Estimated by a model fitted to DFT

Q: What does ML-HSE06 hybrid DFT give for interstitial Be next to interstitial H in C (Fd-3m)?
A: The binding energy of the complex for E_F at midgap (positive = bound) is 1.6 eV.

Task: estimate the ML-HSE06 hybrid DFT result for the Mnᵢ–Oᵢ complex in CuAu-I ordered In₀.₅Ga₀.₅As (#115) (an ordered alloy) (remark: shallow levels aren't counted).
Answer: (+1/0) level relative to the valence band maximum 0.59 eV

Task: estimate the surrogate HSE06 hybrid DFT result for the Zr_{In}–Liᵢ complex in cubic diindium trioxide.
Answer: binding energy of the complex for Zr_{In}• + Liᵢ• -> (Zr_{In}–Liᵢ)•• (positive = bound) -0.35 eV

Q: What does ML-HSE06 hybrid DFT give for the Ge_{Zn}–Mn_{Ga} complex in indium gallium zinc oxide (InGaZnO₄) (#10) (an ordered alloy) (remark: shallow levels aren't counted)?
A: The (+3/+2) level relative to the valence band maximum is 0.46 eV.

Q: What does ML-estimated r2SCAN meta-GGA give for interstitial As diffusion in gallium sesquioxide (Ga₂O₃) (#12) (β-phase, 1+ charge state)?
A: The migration barrier is 0.61 eV.

Q: What does ML-estimated HSE06 hybrid DFT give for the F_{O}–Liᵢ complex in zircon-type ZrSiO₄?
A: The binding energy of the complex for neutral pair from neutral constituents (positive = bound) is 2.08 eV.

Q: What does ML-HSE06 hybrid DFT give for the Sb_{La}–Clᵢ complex in hexagonal lanthanum sesquioxide (#164) (remark: shallow levels aren't counted)?
A: The (+1/-1) level relative to the valence band maximum is 3.1 eV.

Task: estimate the surrogate HSE06 hybrid DFT result for In on Hf's site next to Se on O's site in HfZrO4 (Pc) (an ordered alloy).
Answer: binding energy of the complex for neutral pair from neutral constituents (positive = bound) 1.46 eV

Task: estimate the surrogate HSE06 hybrid DFT result for the As_{O}–Ge_{Zr} complex in monoclinic zirconium(IV) oxide.
Answer: binding energy of the complex for E_F at midgap (positive = bound) 1.47 eV

Q: What does ML-estimated HSE06 hybrid DFT give for the Cl_{N}–S_{N} complex in wurtzite aluminium nitride (remark: shallow levels aren't counted)?
A: The (+3/+2) level relative to the valence band maximum is 4.2 eV.

Q: What does ML-predicted HSE06 hybrid DFT give for the Cu_{Sn}–Si_{Sn} complex in tetragonal rutile tin(IV) oxide?
A: The binding energy of the complex for E_F at midgap (positive = bound) is 0.7 eV.

Q: What does estimated HSE06 hybrid DFT give for diffusion of Hf-site Fe via Hf vacancies in hafnium(IV) oxide (HfO₂) (#14) (monoclinic, 3- charge state)?
A: The migration barrier is 3.05 eV.